Surrogate-model predictions

We ran ML-estimated r²SCAN+rVV10 on the orthorhombic Nb<sub>2</sub>C(100)/B<sub>27</sub>-TiB(101) interface and found that its W<sub>sep</sub> is 5.65 J m-2.
We ran ML-estimated r²SCAN+rVV10 on the cubic LaB<sub>6</sub>(111)/tetragonal Ta<sub>2</sub>Ni(211) interface and found that its W<sub>sep</sub> is 3.6 J m-2.
We ran ML-estimated r²SCAN+rVV10 on the chalcopyrite CuInTe<sub>2</sub>(110)/hexagonal SrCuAs(10-10) interface and found that its W<sub>sep</sub> is 0.76 J m-2.
We ran ML-estimated r²SCAN+rVV10 on the fcc Cu(111)/tetragonal LaOBr(001) interface (remark: this method failed a lab check: work of separation) and found that its W<sub>sep</sub> is 0.4 J m-2.
We ran ML-estimated r²SCAN+rVV10 on the D022 NbGa<sub>3</sub>(101)/tetragonal Ti<sub>3</sub>Ge(110) interface and found that its W<sub>sep</sub> is 3.54 J m-2.
We ran ML-estimated r²SCAN+rVV10 on the orthorhombic YGe(010)/tetragonal BaTiO<sub>3</sub>(210) interface (remark: this method failed a lab check: work of separation) and found that its W<sub>sep</sub> is 1.84 J m-2.
We ran ML-estimated r²SCAN+rVV10 on Fm-3m Ir(100) on Fm-3m NaCl(100) (remark: this method failed a lab check: work of separation) and found that its W<sub>sep</sub> is 0.6 J m-2.
When the CsCl-type TmTl(100)/cubic Laves phase ZrW<sub>2</sub>(100) interface is calculated with ML-estimated r²SCAN+rVV10, the W<sub>sep</sub> is 3.63 J m-2.
We ran ML-estimated r²SCAN+rVV10 on the monoclinic Pd<sub>5</sub>B<sub>2</sub>(100)/orthorhombic LaGaO<sub>3</sub>(100) interface (remark: this method failed a lab check: work of separation) and found that its W<sub>sep</sub> is 1.28 J m-2.
When the hexagonal CuS(0001)/cubic ZrO<sub>2</sub>(111) interface is calculated with ML-estimated r²SCAN+rVV10 (remark: this method failed a lab check: work of separation), the W<sub>sep</sub> is 1.27 J m-2.
When Cu<sub>3</sub>Au(111)/polar orthorhombic hafnia-type HfO<sub>2</sub>(210) is calculated with ML-estimated r²SCAN+rVV10 (remark: this method failed a lab check: a work of adhesion's change between two substrates), the W<sub>sep</sub> is 1.04 J m-2.
When P-3m1 Zr5Te6(11-20) on F-43m BeTe(110) is calculated with ML-estimated r²SCAN+rVV10 (remark: this method failed a lab check: work of separation), the W<sub>sep</sub> is 0.59 J m-2.
We ran ML-estimated r²SCAN+rVV10 on Ag(001)/HfSi(210) (remark: this method has passed no lab check, and failed one on pairs that react) and found that its W<sub>sep</sub> is 2.22 J m-2.
When the cubic HfB<sub>12</sub>(110)/hexagonal Cd(0001) interface is calculated with ML-estimated r²SCAN+rVV10, the W<sub>sep</sub> is 1.81 J m-2.
We ran ML-estimated r²SCAN+rVV10 on the hcp Er(10-10)/wolframite-type NiWO<sub>4</sub>(120) interface (remark: this method failed a lab check: work of separation) and found that its W<sub>sep</sub> is 3.94 J m-2.
We ran ML-estimated r²SCAN+rVV10 on the cubic MgAg(111)/pyrochlore Bi<sub>2</sub>Ru<sub>2</sub>O<sub>7</sub>(111) interface and found that its W<sub>sep</sub> is 2.44 J m-2.
We ran ML-estimated r²SCAN+rVV10 on the tetragonal YSi<sub>2</sub>(103)/B2 TbMg(110) interface and found that its W<sub>sep</sub> is 1.93 J m-2.
We ran ML-estimated r²SCAN+rVV10 on the half-Heusler YNiSb(110)/rhombohedral KNdS<sub>2</sub>(10-14) interface and found that its W<sub>sep</sub> is 0.88 J m-2.
When P21/m MoTe2(001) on I4/mmm La2O2Te(103) is calculated with ML-estimated r²SCAN+rVV10 (remark: this method failed a lab check: work of separation), the W<sub>sep</sub> is 0.43 J m-2.
We ran ML-estimated r²SCAN+rVV10 on Fm-3m Ni(100) on P4/mbm Nb3B2(111) and found that its W<sub>sep</sub> is 4.71 J m-2.
We ran ML-estimated r²SCAN+rVV10 on the cubic Ir(110)/orthorhombic SrZrO<sub>3</sub>(001) interface (remark: this method failed a lab check: work of separation) and found that its W<sub>sep</sub> is 2.1 J m-2.
When Pm-3m Cu3Au(100) on Fd-3m Si(100) is calculated with ML-estimated r²SCAN+rVV10 (remark: this method failed a lab check: work of separation), the W<sub>sep</sub> is 3.84 J m-2.
We ran ML-estimated r²SCAN+rVV10 on the cubic ZrB<sub>12</sub>(111)/rosiaite-type PbSb<sub>2</sub>O<sub>6</sub>(11-20) interface (remark: this method failed a lab check: work of separation) and found that its W<sub>sep</sub> is 3.14 J m-2.
When the tetragonal TiH<sub>2</sub>(101)/cubic TiN(100) interface is calculated with ML-estimated r²SCAN+rVV10, the W<sub>sep</sub> is 1.45 J m-2.